Machine-learning estimates, not calculations

* monoclinic HfO2 (P21/c), Al on Hf's site next to As on Hf's site: ML-estimated HSE06 (remark: shallow levels aren't counted) transition level above valence band (+1/0) 0.74 eV